Neural-network predictions for materials that may not exist (not simulated directly)

Sr₂BaO₃ (P3̄m1, no. 164), U incorporated on the Sr sublattice by ML-r2SCAN with HSE06 band edges (remark: further charges may be stable) => ε(0/+) − Ev 4.00 eV
ZnAs2O4 (P21/c), Bi on As's site by ML-r2SCAN+rVV10 with HSE06 band edges (remark: further charges may be stable) => ε(0/+) − Ev 0.90 eV
WMoSe4 (Cmm2), interstitial H by ML-DFT-HSE06 (remark: further charges may be stable) => ε(0/+) − Ev 1.11 eV
InKO₂ (I2₁2₁2₁, no. 24), missing O atom by ML-DFT-HSE06 (remark: further charges may be stable) => ε(0/+) − Ev 1.88 eV
BiCa₃N (Pm3̄m, no. 221), Te incorporated on the Bi sublattice by ML-DFT-HSE06 (remark: further charges may be stable) => ε(0/+) − Ev 1.02 eV
SnMgAg₂Se₄ (I4̄, no. 82), H interstitial by ML-DFT-HSE06 (remark: further charges may be stable) => ε(0/+) − Ev 1.27 eV
cadmium germanium nitride (I4̄2d, no. 122), O incorporated on the N sublattice by ML-r2SCAN with HSE06 band edges (remark: further charges may be stable) => ε(0/+) − Ev 2.02 eV
SrSiO3 (Pm-3m), Co on Sr's site by ML-DFT-HSE06 (remark: further charges may be stable) => ε(0/+) − Ev 0.58 eV
Sc₂TeSe₂ (Immm, no. 71), F incorporated on the Se sublattice by ML-r2SCAN+rVV10 with HSE06 band edges (remark: further charges may be stable) => ε(0/+) − Ev 1.33 eV
KGe₃As₃ (Pbam, no. 55), missing As atom by ML-DD-RSH-CAM (remark: further charges may be stable) => ε(0/+) − Ev 0.58 eV
Ta₂KRb₃Cs₂O₈ (R3, no. 146), missing O atom by ML-r2SCAN with HSE06 band edges (remark: further charges may be stable) => ε(0/+) − Ev 3.16 eV
AuAsS (Pca21), Cl on S's site by ML-DFT-HSE06 (remark: further charges may be stable) => ε(0/+) − Ev 0.55 eV